Surrogate-model predictions

We ran ML-predicted r2SCAN on interstitial Se, q = +1 in AlN (wurtzite) and found that its rate-limiting migration barrier is 1.49 eV. We ran surrogate r2SCAN on mobile interstitial Hf [+4] in silicon and found that its migration barrier is 1.7 eV. We ran ML-predicted r2SCAN on the S interstitial carrying total charge -2 in SiC (4H) and found that its kinetic barrier to long-range diffusion is 1.7 eV. We ran ML-predicted r2SCAN on the Cl interstitial in the +3 charge state in La2O3 (hexagonal) and found that its migration barrier is 1.59 eV.